Estimates for ideal, clean interfaces

compound & theory & remark & result \\
\hline
cubic MgPd (111) with a hexagonal AlB$_{2}$ (10-11) overlayer & ML-r2SCAN+rVV10 & - & work of separation (WoS) 2.52 J m⁻² \\
orthorhombic LaBO$_{3}$ (011) with a monoclinic MoO$_{2}$ (100) overlayer & ML-r2SCAN+rVV10 & this method failed a lab check: work of separation & work of separation (WoS) 1.33 J m⁻² \\
P-3m1 PdTe2(0001) on C2/c ZnSiO3(100) & ML-r2SCAN+rVV10 & this method failed a lab check: work of separation & work of separation (WoS) 0.53 J m⁻² \\
orthorhombic Te$_{2}$SO$_{7}$ (010) with a cubic PbSe (100) overlayer & ML-r2SCAN+rVV10 & - & work of separation (WoS) 0.18 J m⁻² \\
Pm-3m PrHg(110) on P4/mmm CoPt(001) & ML-r2SCAN+rVV10 & - & work of separation (WoS) 3.56 J m⁻² \\
hexagonal TiSe (10-10) with a tetragonal Nb$_{3}$B$_{2}$ (100) overlayer & ML-r2SCAN+rVV10 & - & work of separation (WoS) 2.25 J m⁻² \\
tetragonal ZnF$_{2}$ (100) with a cubic CaO (100) overlayer & ML-r2SCAN+rVV10 & - & work of separation (WoS) 0.58 J m⁻² \\
cubic BeS (110) with a cubic Ni$_{3}$Ge (100) overlayer & ML-r2SCAN+rVV10 & this method failed a lab check: work of separation & work of separation (WoS) 2.18 J m⁻² \\
pyrochlore-type La$_{2}$Zr$_{2}$O$_{7}$ (110) with a cubic CuBr (110) overlayer & ML-r2SCAN+rVV10 & - & work of separation (WoS) 0.48 J m⁻² \\
L12 ScRh$_{3}$ (111) with a hexagonal YCu$_{5}$ (10-10) overlayer & ML-r2SCAN+rVV10 & - & work of separation (WoS) 3.52 J m⁻² \\
face-centered cubic Rh (100) with a cubic TmMg (100) overlayer & ML-r2SCAN+rVV10 & - & work of separation (WoS) 4.79 J m⁻² \\
Fm-3m Co2MnSi(110) on Pmmn Cu3Sn(100) & ML-r2SCAN+rVV10 & - & work of separation (WoS) 2.94 J m⁻² \\
Ag (111) bonded to MgB$_{2}$ (10−11) & ML-r2SCAN+rVV10 & this method has passed no lab check, and failed one on pairs that react & interfacial cleavage energy 1.9 J m⁻² \\
P63/mmc Os(0001) on P63/mcm Zr5Al3C(0001) & ML-r2SCAN+rVV10 & - & work of separation (WoS) 4.84 J m⁻² \\
cubic SrN$_{2}$O$_{6}$ (111) with a hexagonal Nb$_{4}$AlC$_{3}$ (0001) overlayer & ML-r2SCAN+rVV10 & this method failed a lab check: work of separation & work of separation (WoS) 4.27 J m⁻² \\
trigonal TiS$_{2}$ (0001) with a cubic CaSe (100) overlayer & ML-r2SCAN+rVV10 & - & work of separation (WoS) 0.41 J m⁻² \\
tetragonal Zr$_{5}$Te$_{4}$ (110) with a body-centered cubic Li (100) overlayer & ML-r2SCAN+rVV10 & - & work of separation (WoS) 1.02 J m⁻² \\
orthorhombic Cu$_{3}$Sn (021) with a cubic Sc$_{3}$InN (111) overlayer & ML-r2SCAN+rVV10 & - & work of separation (WoS) 2.67 J m⁻² \\
orthorhombic P (010) with a half-Heusler YNiSb (110) overlayer & ML-r2SCAN+rVV10 & - & work of separation (WoS) 1.19 J m⁻² \\
I-4 Zr3Te(110) on Pnma PdSi(111) & ML-r2SCAN+rVV10 & - & work of separation (WoS) 4.29 J m⁻² \\
cubic Na$_{2}$S (111) with a hexagonal MnSb (10-11) overlayer & ML-r2SCAN+rVV10 & this method failed a lab check: work of separation & work of separation (WoS) 0.57 J m⁻² \\
tetragonal NiSi$_{3}$P$_{4}$ (100) with a L12 Ni$_{3}$Si (100) overlayer & ML-r2SCAN+rVV10 & this method failed a lab check: work of separation & work of separation (WoS) 3.83 J m⁻² \\
orthorhombic SrSi$_{6}$N$_{8}$ (110) with a hexagonal Nb$_{4}$AlC$_{3}$ (0001) overlayer & ML-r2SCAN+rVV10 & this method failed a lab check: work of separation & work of separation (WoS) 3.73 J m⁻² \\
Cu$_{3}$Au (111) bonded to rutile-type GeO$_{2}$ (100) & ML-r2SCAN+rVV10 & this method failed a lab check: a work of adhesion's change between two substrates & interfacial cleavage energy 0.7 J m⁻² \\